MgSi on amorphous ZrO2 was studied in ML-DFT (r2SCAN) (remark: a learned potential made the glass; this method failed a lab check), where its effective work function of the metal on the dielectric equals 3.58 eV.
the crystalline Si₃Ni–HfO₂ interface, interfacial oxygen 7 nm⁻² was studied in ML-DFT (r2SCAN) (remark: a learned potential made the glass; this method failed a lab check), where its effective work function of the metal on the dielectric equals 3.88 eV.
the Tl₃Nb–Al₂O₃ interface was studied in ML-DFT (r2SCAN) (remark: a learned potential made the glass; this method failed a lab check), where its effective work function of the metal on the dielectric equals 3.85 eV.
the Sr₃Rh–ZrO₂ interface, interfacial oxygen 4.5 nm⁻² was studied in ML-DFT (r2SCAN) (remark: a learned potential made the glass; this method failed a lab check), where its effective work function of the metal on the dielectric equals 3.50 eV.